Surrogate-model predictions

monoclinic HfO2 (P21/c), Sc on Hf's site next to Si on Hf's site by surrogate HSE06 (remark: shallow levels aren't counted) -> -1/-2 level, VBM-referenced 4.89 eV
α-Al2O3, Be_Al substitution next to N at an O site by ML-predicted HSE06 -> pair binding energy at total charge +2 2.89 eV
4H-SiC, Be on Si's site next to Pd on C's site by ML-HSE06 -> binding energy of the +2 complex 3.77 eV
monoclinic ZrO2, first-neighbour pair formed by one Co atom in an interstitial position and Y at a site normally held by Zr by surrogate HSE06 -> binding energy of the complex formed via Y_Zr(-1) + Co_i(+1) → Y_Zr–Co_i(0) 0.4 eV